1. CaOsO3 [Pnma]: ML-r²SCAN (remark: without LO-TO splitting) highest zone-center phonon 674 cm-1
2. orthorhombic Sr₃O₄ [Cmmm]: ML-PBEsol+U (remark: without LO-TO splitting) highest zone-center phonon 716 cm-1
3. rhombohedral GeSb [R3m]: ML-r2SCAN+rVV10 (remark: without LO-TO splitting) highest zone-center phonon 264 cm-1
4. trigonal ordered Mg₀.₅Cd₀.₅Se [P3m1]: ML-r2SCAN+rVV10 (remark: without LO-TO splitting) highest zone-center phonon 281 cm-1
5. monoclinic MnCo₄Zn [C2/m]: ML-r²SCAN (remark: without LO-TO splitting) highest zone-center phonon 297 cm-1
6. cubic Cr₁₂Si₃Se₁₆S₈ [F-43m]: ML-r²SCAN (remark: without LO-TO splitting) highest zone-center phonon 433 cm-1
7. monoclinic B₂CaF₈ [C2/m]: ML-r²SCAN (remark: without LO-TO splitting) highest zone-center phonon 1172 cm-1
8. monoclinic Li₃InO₃ [P2₁/c]: ML-r²SCAN (remark: without LO-TO splitting) highest zone-center phonon 670 cm-1
9. BeSi2C2 [P3m1]: ML-r²SCAN (remark: without LO-TO splitting) highest zone-center phonon 939 cm-1
10. monoclinic Ca₃Sn₂Si₄O₁₄ [C2/c]: ML-r²SCAN (remark: without LO-TO splitting) highest zone-center phonon 1085 cm-1
11. monoclinic Al₃O₄(OH) [C2/m]: ML-HSE (remark: without LO-TO splitting) highest zone-center phonon 3183 cm-1
12. rhombohedral SrSi₄(PO₄)₆ [R-3]: ML-r²SCAN (remark: without LO-TO splitting) highest zone-center phonon 1293 cm-1
13. orthorhombic Mg₂GeO₄ [Pnma]: ML-r2SCAN0 (remark: without LO-TO splitting) highest zone-center phonon 846 cm-1
14. monoclinic Ba₃TiS₅ [Pm]: ML-r2SCAN+rVV10 (remark: without LO-TO splitting) highest zone-center phonon 455 cm-1
15. orthorhombic SrMnO₂ [Pmmn]: ML-r2SCAN+U (remark: without LO-TO splitting) highest zone-center phonon 502 cm-1
16. AsSCl [P21/c]: ML-r2SCAN+rVV10 (remark: without LO-TO splitting) highest zone-center phonon 409 cm-1
17. Ca2LaAlO6 [R-3]: ML-r²SCAN (remark: without LO-TO splitting) highest zone-center phonon 759 cm-1
18. orthorhombic Cs₂SnO₂ [P2₁2₁2₁]: ML-r²SCAN (remark: without LO-TO splitting) highest zone-center phonon 597 cm-1
19. Ba2B2O5 [P-1]: ML-r²SCAN (remark: without LO-TO splitting) highest zone-center phonon 1424 cm-1
20. orthorhombic Ag₂InF₅ [Pmm2]: ML-r²SCAN (remark: without LO-TO splitting) highest zone-center phonon 476 cm-1
21. Pb2SrSeO6 [Fm-3m]: ML-r²SCAN (remark: without LO-TO splitting) highest zone-center phonon 713 cm-1
22. InGaSe3 [Cmc21]: ML-HSEsol (remark: without LO-TO splitting) highest zone-center phonon 273 cm-1
23. β-Ca(BH₄)₂ [P4₂/m]: ML-r²SCAN (remark: without LO-TO splitting) highest zone-center phonon 2578 cm-1
24. orthorhombic TlYCdTe₃ [Cmcm]: ML-r2SCAN+rVV10 (remark: without LO-TO splitting) highest zone-center phonon 175 cm-1
25. tetragonal Na₅Pr₄Si₄O₁₆F [I-4]: ML-r²SCAN (remark: without LO-TO splitting) highest zone-center phonon 970 cm-1
26. monoclinic Li₃Zn₂CuAs₃O₁₂ [Cc]: ML-r2SCAN+U (remark: without LO-TO splitting) highest zone-center phonon 895 cm-1
27. triclinic BaAl₂ZrO₆ [P-1]: ML-r²SCAN (remark: without LO-TO splitting) highest zone-center phonon 868 cm-1
28. cubic BaSrYNbO₆ [F-43m]: ML-PBE0 (remark: without LO-TO splitting) highest zone-center phonon 841 cm-1
29. orthorhombic V₄CdCu₂N₂O₁₈ [Imm2]: ML-r2SCAN+U (remark: without LO-TO splitting) highest zone-center phonon 1355 cm-1
30. monoclinic BaV₃NS₄ [Pm]: ML-r²SCAN (remark: without LO-TO splitting) highest zone-center phonon 680 cm-1
31. orthorhombic Ce₂NHCl₂ [Ibam]: ML-r2SCANh (remark: without LO-TO splitting) highest zone-center phonon 1236 cm-1
32. cubic Bi₂Cd₂O₇ [Fd-3m]: ML-r2SCAN+U (remark: without LO-TO splitting) highest zone-center phonon 657 cm-1